These calculated values have been blurred a little, so none is exact

approximate HSE06 gives vacancy-mediated Sn diffusion in InP (F-43m) (zinc-blende, on In's site, paired with a vacancy of In, charge -2) a migration barrier (in all three dimensions) of 2.26 eV.
approximate HSE06 predicts that the Mg_Zr-Ti_Zr complex in monoclinic ZrO2 (remark: the host may rearrange around Mg_Zr–Ti_Zr(+1)) has an energy of the +1/0 transition above the valence band top of 0.43 eV.
approximate HSE06 predicts that the Be_Ga-Be_Ga pair in zinc-blende GaAs has a charge-neutral pair binding energy of -0.27 eV.
approximate HSE06 gives the 1NN complex of one Mn atom in place of a host Ga atom with a single Li atom replacing Ga in hexagonal GaN a -2/-3 charge-state transition energy above the VBM of 3.62 eV.
approximate HSE06 gives substitutional Mg on the C site with a single S atom replacing C as its nearest neighbour in cubic diamond (C) a thermodynamic charge transition level (+1/0) from the valence band of 1.01 eV.
approximate HSE06 gives the In_Sn-K_Sn complex in tetragonal SnO a transition level above valence band (0/-2) of 0.27 eV.
approximate HSE06 gives beryllium in place of one boron atom next to beryllium in place of one boron atom in bulk hexagonal BN a thermodynamic -1/-2 level above the valence band of 2.57 eV.
approximate HSE06 gives a substitutional vanadium impurity at the silicon site next to a substitutional phosphorus impurity at the silicon site in 4H-SiC (P63mc) an association energy (positive means attraction) for E_F at midgap of 0.21 eV.
approximate HSE06 predicts that O-site Cl with an adjacent O vacancy carrying total charge +3 in rhombohedral LaAlO3 (remark: The guest and the vacancy have formal charges of one sign, so they may repel, and be kept together only by the definition) has a rate-limiting migration barrier (in all three dimensions) of 0.77 eV.
approximate HSE06 predicts that the 1NN complex of Ga at a site normally held by Al with a single Y atom replacing Al in α-Al2O3 has a binding energy for all-neutral constituents of 0.01 eV.
approximate r2SCAN gives In_int in the +3 charge state in AlN (wurtzite) (remark: r2SCAN's barrier changed by +0.38 eV from the smaller supercell to the larger, so it may not be converged in the cell's size; In r2SCAN a form with the displaced host atom further from the guest, or the host further rearranged, lies up to 0.3 eV below the lowest compact form) a hopping barrier for long-range diffusion (within the (0 0 1) plane) of 1.82 eV.
approximate HSE06 gives N at a site normally held by O immediately neighbouring the Ta_Hf substitutional defect in HfZrO4 (Pc) (an ordered alloy) a +3/+2 transition level relative to the CBM (downward) of 4.05 eV.